Rough figures, taken from calculations and perturbed at random.

As for substitutional carbon on the oxygen site next to substitutional carbon on the oxygen site (C_O–C_O) in β-gallium sesquioxide, the metastable transition level below conduction band (+1/0) with approximate HSE06 comes out at about 0.9 eV.
Our approximate HSE06 estimate of the binding energy (positive if they attract) (between neutral defects) for hydrogen in an interstitial position next to substitutional titanium on the aluminum site (H_i–Ti_Al) in α-aluminum(III) oxide (R-3c, #167) is about 1.98 eV.
In approximate r²SCAN+rVV10, the work of separation associated with TiN (001) on top of bixbyite-type Sc2O3 (110) (remark: this method failed a lab check: a work of adhesion's change between two substrates) is 1.60 J/m².
The approximate r²SCAN with hybrid band edges data give the electron barrier for the interface between a-Si0.6Ho0.4O1.8 and 4H-SiC (remark: a learned potential made the glass; this method failed a lab check: barrier for electrons; 4f levels left out) as about 1.69 eV.
Approximate r²SCAN+rVV10 with HSE06 band edges | CdTe (110) grown on PtP2 (110) | valence offset (film less substrate) | about -0.50 eV
Q: What is the approximate r²SCAN with hybrid band edges electron barrier for the interface between a-Mg0.7Hf0.3O1.3 and monolayer MoS2 (remark: a learned potential made the glass; this method failed its lab check)? A: about 3.24 eV.
With exchange and correlation described by approximate r²SCAN+rVV10 with HSE06 band edges, the hole barrier from the lower sheet into the upper for the WTe2/WSeS vdW heterojunction (remark: this method failed a lab check: barrier for holes) is -1.33 eV.
Within the approximate HSE06 approximation, the binding energy (positive if they attract) (N_O(+3) + Ti_Zr(0) → N_O–Ti_Zr(+3)) for substitutional titanium on the zirconium site next to substitutional nitrogen on the oxygen site (Ti_Zr–N_O) in baddeleyite (zirconium(IV) oxide) (remark: the host may rearrange around N_O(+3)) takes the value about 1.27 eV.
Property: hole barrier; system: NiGa on 6H-SiC(0001) (remark: this method failed its lab check); approximate r²SCAN with HSE06 band edges value: about 2.6 eV.
The approximate r²SCAN (Ansatz, on VASP's structure, k points: 3) shift of the electron barrier for S_Ge at the a-Ti0.50(Si,Ge)0.50/Si0.5Ge0.5 interface (wide sample 3, plane 1, site 7, neighbors: 3 Ti, 2 Ge, 1 Si) is about -0.2 eV.
We consider substitutional silicon on the hafnium site next to substitutional lanthanum on the hafnium site (Si_Hf–La_Hf) in monoclinic hafnium(IV) oxide (P2_1/c, #14), for which the approximate HSE06 transition level below conduction band (0/-1) is about 3.88 eV.
Modelling an oxygen vacancy defect next to substitutional lanthanum on the hafnium site (v_O–La_Hf) in monoclinic hafnium(IV) oxide with approximate HSE06, one finds that the binding energy (positive if they attract) (between neutral defects) is 3.80 eV.
The approximate r2SCAN result for the transition level above valence band (0/-1) of B on Al's site next to Ca on Al's site in wurtzite AlN (P63mc) is about 0.89 eV.
The approximate r2SCAN number for the migration barrier (along [1 0 0]) of the tungsten–vacancy pair moving on the hafnium sublattice in polar orthorhombic hafnium(IV) oxide (doubly negative) is about 3.15 eV.
Within the approximate r2SCAN approximation, the unrelaxed work of separation for crystalline Zr3ScN4 on top of a-ZrO2, with 4.5 interfacial O atoms per nm² (remark: a learned potential made the glass) takes the value about 5.34 J/m².
The approximate r2SCAN prediction for the activation energy of diffusion of the molybdenum–vacancy pair moving on the rhodium sublattice in fcc elemental rhodium is about 4.28 eV.
